Rough figures, taken from calculations and perturbed at random

- monoclinic HfO₂, barium–copper defect pair (Ba_Hf–Cuᵢ): approximate HSE06 hybrid DFT (remark: the host may rearrange around Ba_Hf(0)) pairing energy (positive means attraction) for (Ba_Hf–Cuᵢ)²⁺ formed from Ba_Hf⁰ + Cuᵢ²⁺ 0.52 eV
- HfZrO4 [Pc], Al on Zr's site next to Sc on Hf's site, an ordered alloy: approximate HSE06 hybrid DFT (remark: Al_Zr–Sc_Hf(+2) can rearrange into a lower defect; the host may rearrange around Al_Zr–Sc_Hf(+2); Al_Zr–Sc_Hf can rearrange into a lower defect; the host may rearrange around Al_Zr(+1); the host may rearrange around Sc_Hf(+1)) pairing energy (positive means attraction) for Fermi level at the host's own trapped hole's level 0.84 eV
- GaN, beryllium–manganese defect pair (BeGa–MnGa): approximate HSE06 hybrid DFT pairing energy (positive means attraction) for (Be_Ga–Mn_Ga)²⁻ formed from Be_Ga¹⁻ + Mn_Ga¹⁻ -0.66 eV
- Si, tellurium–vacancy pair (TeSi–VSi): approximate HSE06 hybrid DFT (remark: the host may rearrange around v_Si(-2)) pairing energy (positive means attraction) for (Te_Si–V_Si)¹⁻ formed from Te_Si¹⁺ + V_Si²⁻ 3.3 eV
- monoclinic Ga₂O₃, silicon–titanium defect pair (SiGa–TiGa): approximate HSE06 hybrid DFT pairing energy (positive means attraction) for (Si_Ga–Ti_Ga)²⁺ formed from Si_Ga¹⁺ + Ti_Ga¹⁺ -0.68 eV
- 4H-SiC, phosphorus–sulfur defect pair (PSi–SC): approximate HSE06 hybrid DFT pairing energy (positive means attraction) for (P_Si–S_C)¹⁺ formed from P_Si¹⁺ + S_C⁰ 0.98 eV
- monoclinic ZrO2 [P21/c], Ge on Zr's site next to a vacancy of Zr: approximate HSE06 hybrid DFT (remark: the host may rearrange around Ge_Zr–v_Zr(0); the host may rearrange around v_Zr(0); v_Zr can rearrange into a lower defect) pairing energy (positive means attraction) for (Ge_Zr–V_Zr)⁰ formed from Ge_Zr⁰ + V_Zr⁰ 1.03 eV